Within ML-r2SCAN+rVV10, MnIrTaTe in P4/nmm, #129 is found to have a speed of longitudinal sound waves of 3.2 km/s.
Within ML-DFT (r2SCAN), the (001) surface of FrK2CoO2 in I4/mmm is found to have an estimated Eg,surf of 0.9 eV.
SrMg2AlGa in I4mm, #107 was studied in ML-DFT (r2SCAN), where its C13 equals 31 GPa.
ZnMnSn2 in F-43m, #216 was studied in ML-DFT (r2SCAN), where its relative change in magnetic moment per unit volumetric strain, (dM/M)/(dV/V) equals 0.7.
Sn3Sc5S8 in R-3m, #166 was studied in ML-DFT (r2SCAN), where its C11 equals 120 GPa.
SiAlBi2 in I-42d, #122 was studied in ML-r2SCAN+rVV10, where its spectral position of the reflectivity minimum equals 571 nm.
Within ML-DFT (r2SCAN), MgCdSe2 in P21, #4 is found to have a maximum e33 over all directions of 0.3 C m⁻².
Within ML-DFT (r2SCAN), LaSiPt in Cmcm, #63 is found to have a universal elastic anisotropy index of 0.4.